Surrogate-model predictions

Within ML-estimated HSE06, Ba on Hf's site next to Ni on Hf's site in monoclinic HfO2 in P21/c is found to have a binding energy (positive if they attract) (Ba_Hf(+1) + Ni_Hf(0) → Ba_Hf–Ni_Hf(+1)) of 1.51 eV.
Within surrogate HSE06, a defect pair of substitutional Li on the Al site and substitutional Ca on the Al site in α-aluminium oxide is found to have a binding energy (positive if they attract) (Ca_Al(0) + Li_Al(0) → Ca_Al–Li_Al(0)) of 1.48 eV.
A defect pair of F at an interstitial site and substitutional Br on the O site in quartz (silicon dioxide) in P3_221 was studied in estimated HSE06, where its binding energy (positive if they attract) (Br_O(+1) + F_i(-1) → Br_O–F_i(0)) equals 2.19 eV.
A defect pair of the N vacancy and substitutional P on the N site in 2H-aluminium nitride was studied in ML-predicted HSE06, where its binding energy (positive if they attract) (P_N(0) + v_N(+2) → P_N–v_N(+2)) equals 0.45 eV.
A defect pair of Na at an interstitial site and a Si antisite on the C site in 4H-carborundum was studied in estimated HSE06, where its binding energy (positive if they attract) (between neutral defects) equals 0.27 eV.